Surrogate-model predictions for known or invented materials (not calculations)

[ML-r2SCAN] K2Li2US4 in C2/m, monoclinic: mean electron mass = 8.5 m_e